Estimated by a model fitted to DFT

{"formula": "P63/mmc WS2(0001) on P-3m1 HfS2(0001)", "xc": "ML-predicted r²SCAN+rVV10", "work of separation [J/m²]": 0.3}
{"formula": "Pm3̄m TbMg(111) on a Pm3̄m TiIr₃(110) substrate", "xc": "ML-predicted r²SCAN+rVV10", "work of separation [J/m²]": 4.1}